Rough figures, taken from calculations and perturbed at random.

Evaluating the transition level above valence band (+1/0) for the complex formed by a H interstitial defect and Zn on a lattice site in diamond cubic Si (remark: at or just beyond a band edge in HSE06) with approximate HSE06 hybrid DFT gives about 0.07 eV.
The value we adopt for the approximate r2SCAN+rVV10 unrelaxed work of separation of the NbC(100)/monolayer MoTe₂ junction is about 0.6 J/m².
Density functional theory with approximate r2SCAN meta-GGA puts the lowest energy found relative to the nearest pair (charge -1, 5.68 Å apart) for the complex formed by Si on a lattice site and In on a lattice site in diamond-cubic Ge at 0.3 eV.
Density functional theory with approximate HSE06+SOC puts the hole barrier from the first layer into the second for Al0.1875Ga0.8125N/Al0.75Ga0.25N on GaN(0001) (remark: this method failed a lab check: barrier for holes) at 0.52 eV.
Entry for substitutional P on the N site at the AlN/GaN(0001) interface (2D concentration of 2.85×10¹⁴ atoms per cm²): approximate r2SCAN meta-GGA segregation energy (from the interior of AlN) = about -1.52 eV.
Approximate r2SCAN+rVV10 with HSE06 band edges puts the electron barrier from the lower sheet into the upper for a vertical BiOCl/SnS₂ heterostructure of monolayers at about 0.18 eV.
Evaluating the unrelaxed work of separation for a film of largely disordered LuZn on Al₂O₃ (remark: a learned potential made the glass) with approximate r2SCAN meta-GGA gives 4.20 J/m².
For the shift of the electron barrier of Sb substituting for Si in plane 4 (site 1, 4 Si neighbors) at the a-Ti₀.₅₀Si₀.₅₀/Si interface, sample 17, approximate HSE06+SOC yields -0.63 eV.
